Approximate values: calculated results with some random noise added.

The metastable (5+/4+) thermodynamic transition level below the conduction band edge that approximate HSE06 assigns to an aluminum–nitrogen defect pair (Al_Zn–N_O) in monoclinic indium gallium zinc oxide (P2/m, #10, an ordered alloy) (remark: Al_Zn–N_O(+5) has rearranged away from the named sites; Al_Zn–N_O(+5) may not be converged; the host may rearrange around Al_Zn–N_O(+5)) is about 1.48 eV.
When a chlorine–chlorine defect pair (Cl_S–Cl_S) in sphalerite (zinc monosulfide) is treated with approximate HSE06, the metastable (2+/+) thermodynamic transition level below the conduction band edge is about 0.59 eV.
For reference, the approximate HSE06 metastable (2−/3−) thermodynamic transition level below the conduction band edge for a sodium–vacancy defect pair (Na_Zn–Va_Zn) in zinc blende ZnS (F4̄3m, #216) (remark: Na_Zn–v_Zn can rearrange into a lower defect) is about 1.84 eV.
For a germanium–silicon defect pair (Ge_Al–Si_Al) in wurtzite aluminium nitride, the approximate HSE06 metastable (−/2−) thermodynamic transition level below the conduction band edge is 0.37 eV.
The table lists the approximate HSE06 metastable (3+/2+) thermodynamic transition level below the conduction band edge for C on O's site next to interstitial H in monoclinic ZrO2 (P21/c) as 2.5 eV.
